Formula	Functional	Valence offset (film less substrate) [eV]
BaAu2P4(001) on BAs(110)	ML-r2SCAN+rVV10 with HSE06 band edges	-0.16
P3121 Te(10-10) on Pnma WO3(100)	ML-r2SCAN+rVV10 with HSE06 band edges	3.04
KF(100) on SnO2(101)	ML-r2SCAN+rVV10 with HSE06 band edges	-1.77
P-421m BaSe3(001) on Pm-3m Ca3BiN(110), fit 2	ML-r2SCAN+rVV10 with HSE06 band edges	-1.76
F-43m BAs(110) on R-3m B(11-20)	ML-r2SCAN+rVV10 with HSE06 band edges	-0.64
MnTe(0001) on Sb2S3(100)	ML-r2SCAN+rVV10 with HSE06 band edges	0.71
HfS3(001) on CdP2(100)	ML-r2SCAN+rVV10 with HSE06 band edges	-1.34
AgScO2(01-12) on InGaP2(100) [zincblende (110)]	ML-r2SCAN+rVV10 with HSE06 band edges	-1.47